Rough figures, taken from calculations and perturbed at random

At the approximate HSE06 hybrid DFT level, the Ca–vacancy complex (Ca_{Hf}–V_{O}) in monoclinic HfO2 shows a binding energy of the complex (positive if bound) for Ca_{Hf}[2-] + V_{O}[+] → (Ca_{Hf}–V_{O})[-] of 0.9 eV.